Estimated by a model fitted to DFT

## beta-Si3N4 [P6_3/m], silicon-site tantalum complexed with silicon-site tantalum
ML-predicted HSE06 results
E_b for n-type limit, E_F = E_c (energy released on pairing): 0.17 eV

## bixbyite In2O3, indium-site tungsten complexed with a sodium interstitial defect
ML-HSE06 results
E_b for n-type limit, E_F = E_c (energy released on pairing): -0.61 eV

## quartz (SiO2) [P3_221], oxygen-site carbon complexed with silicon-site rhenium
ML-estimated HSE06 results
E_b for neutral pair from neutral constituents (energy released on pairing): 3.24 eV

## monoclinic ordered Hf0.5Zr0.5O2 [Pc], oxygen-site selenium complexed with a chromium interstitial defect, long-range-ordered alloy
ML-HSE06 results
E_b for Se_O^{0} + Cr_i^{0} -> (Se_O-Cr_i)^{0} (energy released on pairing): 0.59 eV

## c-Si, arsenic on a lattice site complexed with boron on a lattice site
ML-predicted HSE06 results
E_b for neutral pair from neutral constituents (energy released on pairing): 1.51 eV

## bixbyite Y2O3, oxygen-site carbon complexed with a vanadium interstitial defect
ML-predicted HSE06 results
E_b for n-type limit, E_F = E_c (energy released on pairing): 0.51 eV

## wurtzite AlN [P6_3mc], aluminum-site hafnium complexed with a beryllium interstitial defect
ML-HSE06 results
E_b for Hf_Al^{-} + Be_i^{0} -> (Hf_Al-Be_i)^{-} (energy released on pairing): 1.21 eV

## rhombohedral AlLaO3 [R-3c], lanthanum-site boron complexed with a vacancy on the oxygen sublattice
ML-predicted HSE06 results
E_b for B_La^{+} + V_O^{2+} -> (B_La-V_O)^{3+} (energy released on pairing): 0.66 eV

## theta-Al2O3 [C2/m], aluminum-site niobium complexed with a beryllium interstitial defect
ML-estimated HSE06 results
E_b for neutral pair from neutral constituents (energy released on pairing): 0.93 eV

## 2H-WS2 [P63/mmc], Mg on W's site next to a vacancy of W
estimated HSE06 results
E_b for Mg_W^{0} + V_W^{-} -> (Mg_W-V_W)^{-} (energy released on pairing): 1.92 eV

## 2H-MoS2, sulfur-site selenium complexed with molybdenum-site yttrium
estimated HSE06 results
E_b for Se_S^{0} + Y_Mo^{2-} -> (Se_S-Y_Mo)^{2-} (energy released on pairing): -0.03 eV

## zinc-blende CdTe [F-43m], La on Cd's site next to Sn on Cd's site
surrogate HSE06 results
E_b for La_Cd^{+} + Sn_Cd^{0} -> (La_Cd-Sn_Cd)^{+} (energy released on pairing): 0.18 eV

## hexagonal La2O3 [P-3m1], Si on La's site next to interstitial H
surrogate HSE06 results
E_b for Si_La^{+} + H_i^{-} -> (Si_La-H_i)^{0} (energy released on pairing): 1.08 eV

## rutile (TiO2), titanium-site gallium complexed with titanium-site strontium
surrogate HSE06 results
E_b for Ga_Ti^{-} + Sr_Ti^{0} -> (Ga_Ti-Sr_Ti)^{-} (energy released on pairing): 0.54 eV

## wurtzite GaN, gallium-site magnesium complexed with a nickel interstitial defect
ML-estimated HSE06 results
E_b for n-type limit, E_F = E_c (energy released on pairing): 0.31 eV

## 3C-SiC [F-43m], O on C's site next to interstitial Na
estimated HSE06 results
E_b for O_C^{2+} + Na_i^{+} -> (O_C-Na_i)^{3+} (energy released on pairing): -1.01 eV

## α-BeO, beryllium-site gallium complexed with beryllium-site zinc
estimated HSE06 results
E_b for n-type limit, E_F = E_c (energy released on pairing): -1.26 eV

## cubic ZnS, zinc-site potassium complexed with a vacancy on the zinc sublattice
ML-HSE06 results
E_b for K_Zn^{-} + V_Zn^{0} -> (K_Zn-V_Zn)^{-} (energy released on pairing): 1.11 eV

## polar orthorhombic HfO2 [Pca2_1], hafnium-site phosphorus complexed with hafnium-site silicon
estimated HSE06 results
E_b for P_Hf^{+} + Si_Hf^{+} + h⁺ -> (P_Hf-Si_Hf)^{3+} (energy released on pairing): 0.9 eV

## B1 MgO, magnesium-site indium complexed with magnesium-site scandium
surrogate HSE06 results
E_b for p-type limit, E_F = E_v (energy released on pairing): -0.47 eV

## zinc-blende InP, indium-site beryllium complexed with a manganese interstitial defect
surrogate HSE06 results
E_b for Be_In^{-} + Mn_i^{2+} -> (Be_In-Mn_i)^{+} (energy released on pairing): 1.04 eV

## cubic AlAs, aluminum-site indium complexed with a copper interstitial defect
ML-estimated HSE06 results
E_b for neutral pair from neutral constituents (energy released on pairing): 0.1 eV

## tetragonal SnO, tin-site germanium complexed with tin-site lanthanum
estimated HSE06 results
E_b for Ge_Sn^{0} + La_Sn^{-} -> (Ge_Sn-La_Sn)^{-} (energy released on pairing): 0.16 eV

## diamond-cubic Ge [Fd-3m], antimony on a lattice site complexed with a sodium interstitial defect
estimated HSE06 results
E_b for n-type limit, E_F = E_c (energy released on pairing): -0.03 eV